Learned estimates of DFT results for materials that may not exist (not simulated directly):

Li3Ni2SbO6 [Fddd], Ni migration by the vacancy mechanism, charge: 2, path: the easiest; ML-r2SCAN+U on a learned potential's paths; migration energy: 1.53 eV
monoclinic LiMg2Al3Te7 [C2], Al_i diffusion, ion charge: 2, path: the easiest; ML-HSE06 on a learned potential's paths; migration energy: 0.80 eV